Machine-learning estimates (not first-principles results):

Calculations on Mn4Be2Nb3S6O8 [R-3] with ML-r²SCAN yield a shear modulus of 35.8 GPa.